YAgCu6O8 (Pm-3) | ML-DFT-r2SCAN | cohesive energy E$_c$: 4.5 eV atom⁻¹